Calculated results with some random noise added

[approximate DFT (r2SCAN)] Al2O3 (R-3c), N migration by the vacancy mechanism, corundum, on O's site, paired with a vacancy of O, charge -1 (remark: At the highest saddle the closed shell isn't the lowest electronic state): migration barrier for 3D percolation = 5 eV